* PrBr3 (P6_3/m, hexagonal): ML-r2SCAN+rVV10 (remark: without LO-TO splitting) highest optical phonon frequency at Γ 167 cm⁻¹